## ScAl<sub>3</sub>SnC<sub>4</sub> (space group #55), Sn-on-C antisite defect
ML-DD-RSH-CAM results
remark: further charges may be stable
transition level below conduction band (+1/0): 0.76 eV

## ZnV<sub>2</sub>Se<sub>6</sub> (space group #60), vacancy on the vanadium sublattice
ML-r2SCAN with HSE06 band edges results
remark: further charges may be stable
transition level below conduction band (+1/0): 0.74 eV

## CuInZrSe<sub>3</sub> (space group #63), Mg dopant on a Cu site
ML-hybrid DFT (HSE06) results
remark: further charges may be stable
transition level below conduction band (+1/0): 0.02 eV

## BiAuSe (space group #29), Se interstitial
ML-r2SCAN with HSE06 band edges results
remark: further charges may be stable
transition level below conduction band (+1/0): 0.41 eV

## CuSbS<sub>3</sub> (space group #148), Se dopant on a Sb site
ML-r2SCAN+rVV10 with HSE06 band edges results
remark: further charges may be stable
transition level below conduction band (+1/0): 0.31 eV

## CaGe2O5 (space group Pbam), Ru on Ge's site
ML-r2SCAN with HSE06 band edges results
remark: further charges may be stable
transition level below conduction band (+1/0): 2.56 eV

## InRhF6 (space group R-3), interstitial Rh
ML-DD-RSH-CAM results
remark: further charges may be stable
transition level below conduction band (+1/0): 2.47 eV

## BaSnSi3O9 (space group P-6c2), In on Sn's site
ML-hybrid DFT (HSE06) results
remark: further charges may be stable
transition level below conduction band (+1/0): 5.51 eV